Predictions of a model fitted to DFT for possibly hypothetical materials:

formula, method, remark, result
"P63mc ZnO(10-10) on Pcca TbInO3(010), fit 3", ML-r2SCAN+rVV10 with HSE06 band edges, 4f levels left out, valence-band offset (ZnO minus TbInO3) 0.17 eV
GeAsSe(001)/InGa3N4(010) [wurtzite (11-20)], ML-r2SCAN+rVV10 with HSE06 band edges, -, valence-band offset (GeAsSe minus InGa3N4) -0.47 eV
"CaSnF6(01-12)/monoclinic Al2O3(100), fit 2", ML-r2SCAN+rVV10 with HSE06 band edges, -, valence-band offset (CaSnF6 minus Al2O3) -3.39 eV
"R-3 CaSnO3(0001) on Pnma MoO3(100), fit 2", ML-r2SCAN+rVV10 with HSE06 band edges, -, valence-band offset (CaSnO3 minus MoO3) 2.07 eV
SrF2(111)/CuInS2(110), ML-r2SCAN+rVV10 with HSE06 band edges, -, valence-band offset (SrF2 minus CuInS2) -4.77 eV
"monoclinic ZrO2(110)/SnO2(101), fit 2", ML-r2SCAN+rVV10 with HSE06 band edges, -, valence-band offset (ZrO2 minus SnO2) 0.16 eV
CaPtF6(01-12)/SrTiO3(100), ML-r2SCAN+rVV10 with HSE06 band edges, -, valence-band offset (CaPtF6 minus SrTiO3) -1.16 eV
NaI(100)/OsAl2(001), ML-r2SCAN+rVV10 with HSE06 band edges, -, valence-band offset (NaI minus OsAl2) -2.76 eV
AgScO2(0001)/monoclinic Ga2O3(100), ML-r2SCAN+rVV10 with HSE06 band edges, -, valence-band offset (AgScO2 minus Ga2O3) 3.27 eV
InGaO3(0001)/As2O5(100), ML-r2SCAN+rVV10 with HSE06 band edges, -, valence-band offset (InGaO3 minus As2O5) 0.82 eV
"TaON(111)/AlAs(100), fit 2", ML-r2SCAN+rVV10 with HSE06 band edges, -, valence-band offset (TaON minus AlAs) -2.12 eV
Zn2SnO4(001) [spinel (100)]/ZnSe(110), ML-r2SCAN+rVV10 with HSE06 band edges, -, valence-band offset (Zn2SnO4 minus ZnSe) -1.58 eV
R-3m KNdTe2(10-14) on F-43m CdSe(110), ML-r2SCAN+rVV10 with HSE06 band edges, 4f levels left out, valence-band offset (KNdTe2 minus CdSe) 0.58 eV
AgGaSe2(101)/Ge(100), ML-r2SCAN+rVV10 with HSE06 band edges, -, valence-band offset (AgGaSe2 minus Ge) -1.05 eV
ZnO(11-20)/CaBr2(100), ML-r2SCAN+rVV10 with HSE06 band edges, -, valence-band offset (ZnO minus CaBr2) -0.06 eV
Imm2 SrSi6N8(100) on P63/mmc WSe2(0001), ML-r2SCAN+rVV10 with HSE06 band edges, -, valence-band offset (SrSi6N8 minus WSe2) -2.00 eV
NaF(100)/Ca2ZnN2(001), ML-r2SCAN+rVV10 with HSE06 band edges, -, valence-band offset (NaF minus Ca2ZnN2) -6.12 eV
Fm-3m PbSe(100) on P2/c InTaO4(110), ML-r2SCAN+rVV10 with HSE06 band edges, -, valence-band offset (PbSe minus InTaO4) 3.37 eV
"Sr4P2O(001)/GaAs(110), fit 3", ML-r2SCAN+rVV10 with HSE06 band edges, -, valence-band offset (Sr4P2O minus GaAs) -0.18 eV
Rb2HgO2(001)/AlInAs2(001) [zincblende (100)], ML-r2SCAN+rVV10 with HSE06 band edges, -, valence-band offset (Rb2HgO2 minus AlInAs2) -2.02 eV
RbCaF3(110)/KAuO2(001), ML-r2SCAN+rVV10 with HSE06 band edges, -, valence-band offset (RbCaF3 minus KAuO2) -5.40 eV
RbCaF3(100)/orthorhombic TiO2(210), ML-r2SCAN+rVV10 with HSE06 band edges, -, valence-band offset (RbCaF3 minus TiO2) -2.34 eV
InSb(110)/rhombohedral CuAlO2(01-12), ML-r2SCAN+rVV10 with HSE06 band edges, -, valence-band offset (InSb minus CuAlO2) 1.57 eV
MgPSe3(0001)/AcOCl(001), ML-r2SCAN+rVV10 with HSE06 band edges, -, valence-band offset (MgPSe3 minus AcOCl) 0.92 eV
"CsN3(100)/BaO2(001), fit 2", ML-r2SCAN+rVV10 with HSE06 band edges, -, valence-band offset (CsN3 minus BaO2) -0.50 eV
CsBr(110)/CuGaSe2(101), ML-r2SCAN+rVV10 with HSE06 band edges, -, valence-band offset (CsBr minus CuGaSe2) -1.93 eV
GaP(110)/AlGaAs2(001) [zincblende (100)], ML-r2SCAN+rVV10 with HSE06 band edges, -, valence-band offset (GaP minus AlGaAs2) -0.25 eV
GdAlO3(100)/Cu2ZnSnS4(001), ML-r2SCAN+rVV10 with HSE06 band edges, 4f levels left out, valence-band offset (GdAlO3 minus Cu2ZnSnS4) -2.88 eV
NaF(100)/TaON(100), ML-r2SCAN+rVV10 with HSE06 band edges, -, valence-band offset (NaF minus TaON) -2.40 eV
cubic C(100)/CaSb2O6(10-12), ML-r2SCAN+rVV10 with HSE06 band edges, -, valence-band offset (C minus CaSb2O6) 2.84 eV
RbLaO2(10-14)/CuBSe2(101), ML-r2SCAN+rVV10 with HSE06 band edges, -, valence-band offset (RbLaO2 minus CuBSe2) -1.35 eV
HoNiSb(100)/TeO3(01-12), ML-r2SCAN+rVV10 with HSE06 band edges, 4f levels left out, valence-band offset (HoNiSb minus TeO3) 3.21 eV